Estimates, from a fitted model

Each compound, then its ML-estimated average volume per atom [Å³]
KTe2FeO8 | 14.4
Sr2Ni3(ClO2)2 | 16.0
CaH5C4SO3F3 | 11.1
H9OsC4N4 | 9.8
NaAl5O8 | 11.4
Nd2AlCo2 | 20
Cd2Se2Nb3H10N2 (Cmc21) | 12.9
Na3V5H24Se26 | 19.2
Zn5H8W3O16 (P21/m) | 10.7
La6In2GeO14 | 15.7
Li2Cr8Ga2SiO18 | 9.9
ZrSbIn | 23
TaFe2Te4O12 | 14.2
FeAsSe3 | 23
Sb0.6V2.4H6LiO14Cr2 | 10.3
CuAsSe3H6 | 15.6